(01-15)-oriented rhombohedral AgScO2 surface (R-3m, #166), from the bulk band edges | ML-DFT-HSE06 | ionization energy: 5.35 eV
(1 0 -1)-oriented triclinic C16H10O2S surface (P-1, #2), from the bulk band edges | ML-DFT-r2SCAN | ionization energy: 5.25 eV
monoclinic PdO2 (palladium dioxide) (C2/m, #12), (0 0 1) surface, from the bulk band edges | ML-r2SCAN+U+rVV10 | ionization energy: 8.14 eV
tetragonal ZnF2 (zinc fluoride) (P4_2/mnm, #136), (1 0 0) surface, from the bulk band edges | ML-r2SCAN+U | ionization energy: 9.34 eV